Approximate values from a learned model for materials that may not exist

Calculations on a film of HfW2 on 6H-SiC(000-1) with ML-r²SCAN yield an interfacial energy of 0.67 J/m^2.

Calculations on Ni3Ge on 4H-SiC(000-1) with ML-r²SCAN yield an interfacial energy of 1.22 J/m^2.

With ML-r²SCAN, we obtain for a film of Zr3Si2 on InP(100) an interfacial energy of -0.22 J/m^2.

With ML-r²SCAN, we obtain for a film of Zr2Ni on Ga2AsP(110) an interfacial energy of -0.64 J/m^2.

With ML-r²SCAN, we obtain for a film of Hf on ZnS(110) an interfacial energy of -0.80 J/m^2.

With ML-r²SCAN, we obtain for a film of TaB2 on Ge(100) an interfacial energy of 1.43 J/m^2.

With ML-r²SCAN, we obtain for a film of Cu2Sb on InGaP2(110) an interfacial energy of 0.58 J/m^2.

Calculations on a film of VNi2 on InAlP2(110) with ML-r²SCAN yield an interfacial energy of 0.55 J/m^2.

With ML-r²SCAN, we obtain for a film of AgZn on InAlAs2(001) an interfacial energy of 0.66 J/m^2.

Calculations on Mo on diamond(111) with ML-r²SCAN yield an interfacial energy of 3.51 J/m^2.

Calculations on Sn on BAs(110) with ML-r²SCAN yield an interfacial energy of 0.90 J/m^2.

With ML-r²SCAN, we obtain for a film of ZrN on GaN(10-10) an interfacial energy of 0.75 J/m^2.

With ML-r²SCAN, we obtain for a film of Pd3Pb on Cd2SeTe(001) an interfacial energy of 0.50 J/m^2.

Calculations on a film of Zr5Ge3 on diamond(111) with ML-r²SCAN yield an interfacial energy of 3.18 J/m^2.

Calculations on a film of MoN on 3C-SiC(100) with ML-r²SCAN yield an interfacial energy of -2.61 J/m^2.

Calculations on TiRu on N-terminated diamond(001) with ML-r²SCAN yield an interfacial energy of 2.09 J/m^2.